Estimates for ideal, clean interfaces

Q: What does surrogate r²SCAN+rVV10 give for P-3m1 PdTe2(0001) on Pnma PtSi(100)?
A: The work of separation W_sep is 1.3 J/m².

Q: What does surrogate r²SCAN+rVV10 give for Immm Ti3B4(001) grown on Fm-3m TaC(100)?
A: The work of separation W_sep is 4.85 J/m².

Task: estimate the surrogate r²SCAN+rVV10 result for P4/mmm PdHg(110) grown on P2/c ZnWO4(110) (remark: this method failed a lab check: work of separation).
Answer: work of separation W_sep 0.81 J/m²

Task: estimate the surrogate r²SCAN+rVV10 result for I4/mcm Fe2B(101) grown on Fm-3m PbS(100) (remark: this method failed a lab check: work of separation).
Answer: work of separation W_sep 1.43 J/m²

Q: What does surrogate r²SCAN+rVV10 give for P-62m Pd2Si(10-10) grown on I4/mmm Bi2O2Se(112) (remark: this method failed a lab check: work of separation)?
A: The work of separation W_sep is 1.32 J/m².

Task: estimate the surrogate r²SCAN+rVV10 result for P-62m Pt2Ge(10-10) grown on Pnma IrSi(011).
Answer: work of separation W_sep 2.94 J/m²

Q: What does surrogate r²SCAN+rVV10 give for P6/mmm HfB2(10-11) grown on R-3 ZnTiO3(0001) (remark: this method failed a lab check: work of separation)?
A: The work of separation W_sep is 1.73 J/m².

Q: What does surrogate r²SCAN+rVV10 give for P4/nmm ZrSiSe(001) grown on P6_3/mmc AlTi4N3(0001)?
A: The work of separation W_sep is 2.73 J/m².

Q: What does surrogate r²SCAN+rVV10 give for Pnma ZrPtGe(101) grown on Fm-3m Cu(100)?
A: The work of separation W_sep is 3.1 J/m².

Task: estimate the surrogate r²SCAN+rVV10 result for R-3m Y2C(0001) grown on Pnma PtGe(001).
Answer: work of separation W_sep 2.93 J/m²

Task: estimate the surrogate r²SCAN+rVV10 result for a Ce(001)/CdF2(111) (fluorite structure) stack (remark: this method failed a lab check: a work of adhesion's change between two substrates).
Answer: work of separation W_sep 2.59 J/m²

Q: What does surrogate r²SCAN+rVV10 give for Pm-3m TmTl(100) grown on Pnma CaTiO3(010) (remark: this method failed a lab check: work of separation)?
A: The work of separation W_sep is 3.49 J/m².

Q: What does surrogate r²SCAN+rVV10 give for Pm-3m LaCd(111) grown on Fm-3m Rb2Se(111) (remark: this method failed a lab check: work of separation)?
A: The work of separation W_sep is 0.86 J/m².

Task: estimate the surrogate r²SCAN+rVV10 result for I4/mcm Ta2Si(112) grown on Fddd TiSi2(010).
Answer: work of separation W_sep 4.63 J/m²

Q: What does surrogate r²SCAN+rVV10 give for Cmcm YSi(010) on Pnma GeS(100) (remark: this method failed a lab check: work of separation)?
A: The work of separation W_sep is 1.48 J/m².

Task: estimate the surrogate r²SCAN+rVV10 result for Im-3m Ta(110) grown on R-3m B6O(0001) (remark: this method failed a lab check: work of separation).
Answer: work of separation W_sep 4.38 J/m²

Q: What does surrogate r²SCAN+rVV10 give for P63/mmc ScAl3C3(0001) on P63/mmc LiNbO2(0001)?
A: The work of separation W_sep is 2.51 J/m².

Q: What does surrogate r²SCAN+rVV10 give for P6/mmm LaCu2(10-11) grown on P4_2/n Zr3Ge(100)?
A: The work of separation W_sep is 2.52 J/m².

Q: What does surrogate r²SCAN+rVV10 give for I4/m Nb4N5(001) grown on I4/mmm OsAl2(001) (remark: this method failed a lab check: work of separation)?
A: The work of separation W_sep is 2.36 J/m².

Task: estimate the surrogate r²SCAN+rVV10 result for Fm-3m SrF2(110) grown on C2/c LiTa3O8(110).
Answer: work of separation W_sep 0.31 J/m²

Task: estimate the surrogate r²SCAN+rVV10 result for Pbcn W2C(101) on Pmn21 Cu2ZnSiS4(010) (remark: this method failed a lab check: work of separation).
Answer: work of separation W_sep 1.96 J/m²

Q: What does surrogate r²SCAN+rVV10 give for P4/mcc NbTe4(110) on Cmcm Zr3AlN(010)?
A: The work of separation W_sep is 3 J/m².

Q: What does surrogate r²SCAN+rVV10 give for Cmcm NiB(111) on Fm-3m TiN(100)?
A: The work of separation W_sep is 1.88 J/m².

Task: estimate the surrogate r²SCAN+rVV10 result for F-43m ScPtSb(110) grown on Pm-3m Ca3PN(110).
Answer: work of separation W_sep 1.61 J/m²